Rough figures, taken from calculations and perturbed at random

At the approximate HSE06 level, a vacancy–F defect pair (V$_\text{O}$–F$_\text{O}$) in sinoite (Si$_2$N$_2$O) (remark: the host may rearrange around F_O(0)) shows a binding energy for neutral pair from neutral constituents (positive if bound) of -0.07 eV.

At the approximate HSE06 level, a S–N defect pair (S$_\text{C}$–N$_\text{C}$) in 4H-SiC shows a binding energy for (N$_\text{C}$–S$_\text{C}$) (q = 0) from N$_\text{C}$ (q = +1) + S$_\text{C}$ (q = 0) + e⁻ (positive if bound) of 0.36 eV.

According to approximate HSE06, an Y–Hf defect pair (Y$_\text{Al}$–Hf$_\text{Al}$) in alpha-Al$_2$O$_3$ (R-3c, #167) has a binding energy for (Hf$_\text{Al}$–Y$_\text{Al}$) (q = 0) from Hf$_\text{Al}$ (q = 0) + Y$_\text{Al}$ (q = 0) (positive if bound) of 0.36 eV.

At the approximate HSE06 level, a H–H defect pair (H$_\text{i}$–H$_\text{i}$) in hafnon (HfSiO$_4$) shows a binding energy for (H$_\text{i}$–H$_\text{i}$) (q = -2) from H$_\text{i}$ (q = -1) + H$_\text{i}$ (q = -1) (positive if bound) of 0.26 eV.

At the approximate HSE06 level, an Y–Sr defect pair (Y$_\text{Hf}$–Sr$_\text{Hf}$) in monoclinic HfZrO$_4$ (Pc, #7) (an ordered alloy) shows a binding energy for (Sr$_\text{Hf}$–Y$_\text{Hf}$) (q = -3) from Sr$_\text{Hf}$ (q = -2) + Y$_\text{Hf}$ (q = -1) (positive if bound) of -0.65 eV.

According to approximate HSE06, Sc on Mg's site next to a vacancy of O in MgO (Fm-3m) has a binding energy for (Sc$_\text{Mg}$–V$_\text{O}$) (q = +2) from Sc$_\text{Mg}$ (q = +1) + V$_\text{O}$ (q = +1) (positive if bound) of -0.7 eV.

At the approximate HSE06 level, a S–N defect pair (S$_\text{O}$–N$_\text{O}$) in monoclinic HfO$_2$ (remark: a level of N_O–S_O may be missing) shows a binding energy for (N$_\text{O}$–S$_\text{O}$) (q = -1) from N$_\text{O}$ (q = -1) + S$_\text{O}$ (q = 0) (positive if bound) of -0.04 eV.

According to approximate HSE06, a H–F defect pair (H$_\text{i}$–F$_\text{O}$) in β-Ga$_2$O$_3$ (C2/m, #12) has a binding energy for neutral pair from neutral constituents (positive if bound) of 0.09 eV.

According to approximate HSE06, a N–N defect pair (N$_\text{O}$–N$_\text{O}$) in alpha-SnO has a binding energy for (N$_\text{O}$–N$_\text{O}$) (q = -2) from N$_\text{O}$ (q = -1) + N$_\text{O}$ (q = -1) (positive if bound) of -0.38 eV.

According to approximate HSE06, a N–La defect pair (N$_\text{O}$–La$_\text{Zr}$) in zircon-type ZrSiO$_4$ has a binding energy for (La$_\text{Zr}$–N$_\text{O}$) (q = 0) from La$_\text{Zr}$ (q = -1) + N$_\text{O}$ (q = +1) (positive if bound) of 0.08 eV.

At the approximate HSE06 level, an O–F defect pair (O$_\text{N}$–F$_\text{N}$) in wurtzite GaN (P6$_3$mc, #186) shows a binding energy for (F$_\text{N}$–O$_\text{N}$) (q = +1) from F$_\text{N}$ (q = 0) + O$_\text{N}$ (q = +1) (positive if bound) of 0.29 eV.

According to approximate HSE06, a N–Ge defect pair (N$_\text{O}$–Ge$_\text{Si}$) in low quartz (SiO$_2$) has a binding energy for (Ge$_\text{Si}$–N$_\text{O}$) (q = 0) from Ge$_\text{Si}$ (q = 0) + N$_\text{O}$ (q = 0) (positive if bound) of 0.56 eV.

According to approximate HSE06, Bi on Si's site next to interstitial F in diamond cubic Si (Fd-3m) has a binding energy for (Bi$_\text{Si}$–F$_\text{i}$) (q = +2) from Bi$_\text{Si}$ (q = +1) + F$_\text{i}$ (q = +1) (positive if bound) of -0.29 eV.

According to approximate HSE06, a S–S defect pair (S$_\text{N}$–S$_\text{N}$) in cubic BN has a binding energy for (S$_\text{N}$–S$_\text{N}$) (q = +2) from S$_\text{N}$ (q = +1) + S$_\text{N}$ (q = +1) (positive if bound) of -0.78 eV.

At the approximate HSE06 level, Be on B's site next to a vacancy of As in cubic BAs (F-43m) (remark: Be_B–v_As can rearrange into a lower defect; v_As(0) can rearrange into a lower defect) shows a binding energy for neutral pair from neutral constituents (positive if bound) of 2.1 eV.

At the approximate HSE06 level, a Zr–Mg defect pair (Zr$_\text{In}$–Mg$_\text{In}$) in bixbyite In$_2$O$_3$ shows a binding energy for neutral pair from neutral constituents (positive if bound) of 2.29 eV.

At the approximate HSE06 level, Sb on Sn's site next to interstitial H in rutile SnO2 (P42/mnm) shows a binding energy for (Sb$_\text{Sn}$–H$_\text{i}$) (q = +2) from Sb$_\text{Sn}$ (q = +1) + H$_\text{i}$ (q = +1) (positive if bound) of -0.39 eV.

At the approximate HSE06 level, Al on Ge's site next to N on Ge's site in diamond-cubic Ge (Fd-3m) shows a binding energy for E$_F$ = E$_v$ + E$_g$/2 (positive if bound) of 1.2 eV.

According to approximate HSE06, a vacancy–vacancy defect pair (V$_\text{C}$–V$_\text{C}$) in diamond (C) has a binding energy for (V$_\text{C}$–V$_\text{C}$) (q = -2) from V$_\text{C}$ (q = -1) + V$_\text{C}$ (q = -1) (positive if bound) of 2.95 eV.

At the approximate HSE06 level, B on Be's site next to B on Be's site in wurtzite BeO (P63mc) (remark: B_Be–B_Be(-6) has rearranged away from the named sites; some electrons of B_Be–B_Be(-6) may be the host's own; B_Be–B_Be(-6) may not be converged; B_Be(-4) can rearrange into a lower defect; B_Be(-4) may not be converged) shows a binding energy for n-type limit, E$_F$ = E$_c$ (positive if bound) of -0.32 eV.

At the approximate HSE06 level, a vacancy–Si defect pair (V$_\text{Y}$–Si$_\text{Y}$) in cubic Y$_2$O$_3$ (remark: the host may rearrange around Si_Y–v_Y(0)) shows a binding energy for neutral pair from neutral constituents (positive if bound) of 4.53 eV.

At the approximate HSE06 level, a Ga–Ga defect pair (Ga$_\text{Cd}$–Ga$_\text{Cd}$) in zinc blende CdTe (F-43m, #216) shows a binding energy for neutral pair from neutral constituents (positive if bound) of -0.04 eV.

At the approximate HSE06 level, C on O's site next to Ta on Zr's site in monoclinic ZrO2 (P21/c) (remark: the host may rearrange around C_O–Ta_Zr(+7); C_O–Ta_Zr(+7) may not be converged; C_O(+6) may not be converged) shows a binding energy for Fermi level at the host's own trapped hole's level (positive if bound) of -1.15 eV.

According to approximate HSE06, a H–Ca defect pair (H$_\text{i}$–Ca$_\text{Al}$) in wurtzite AlN has a binding energy for neutral pair from neutral constituents (positive if bound) of 4.78 eV.